NaKBeF4 [I-4] was studied in ML-r2SCAN, where its static dielectric constant equals 5.86.
Within ML-r²SCAN+rVV10, melt-quenched amorphous S0.64Ga0.28As0.08 (remark: a learned potential made the glass) is found to have a Young's modulus of 28.1 GPa.
Within ML-r²SCAN+rVV10 with HSE06 band edges, monolayer h-BN on IrTe2 (remark: this method failed a lab check) is found to have an electron barrier of 3.79 eV.
Within ML-r²SCAN+rVV10, melt-quenched amorphous C0.79B0.15Ta0.06 (ρ = 2.551 g/cm³) (remark: a learned potential made the glass) is found to have a formation energy of 0.47 eV/atom.
Within ML-r2SCAN, RuTh13BaO13 [P4/mmm] is found to have a predicted band gap of 0.00 eV.
The (310) surface of HfMn4Ga8 [I4/mmm] was studied in ML-r2SCAN, where its work function equals 4.30 eV.
Within ML-HSE06 with spin–orbit coupling, Hg0.5625Cd0.4375S0.375Te0.625/ZnSe0.1875Te0.8125 on GaSb(110) (remark: this method failed a lab check) is found to have a hole barrier from the first layer into the second of 0.18 eV.
a two-layer Ni2AsS2 slab was studied in ML-r²SCAN+rVV10 (remark: this method failed a lab check), where its work of separation equals 0.454 J/m².